Calculated results with some random noise added

La2O3 (P-3m1), Pt migration by the interstitial mechanism, hexagonal, charge 0 / approximate hybrid DFT (HSE06) / Em in the (0 0 1) plane 1.11 eV